Machine-learning estimates, not calculations

Task: estimate the estimated HSE06 result for Au on Ge's site next to S on Ge's site in germanium.
Answer: binding energy in the neutral charge state 1.83 eV

Q: What does surrogate HSE06 give for the 1NN complex of the Zn_B substitutional defect with Sn on the B sublattice in zinc-blende BAs?
A: The neutral-state association energy is 2.08 eV.

Q: What does estimated HSE06 give for the nearest-neighbour configuration of an interstitial H atom and the Cr interstitial in wurtzite ZnO (space group P63mc)?
A: The binding energy (positive if they attract) (between neutral defects) is 0.46 eV.

Q: What does surrogate HSE06 give for the Sn_Si-Zn_Si complex in β-Si3N4?
A: The binding energy for E_F pinned at mid-gap is -0.04 eV.